Machine-learning estimates (not calculations).

When an oxygen vacancy in KHfCO7P in #4 is calculated with ML-r²SCAN with HSE06 band edges (remark: further charges may be stable), the transition level above valence band (+1/0) is 3.0 eV.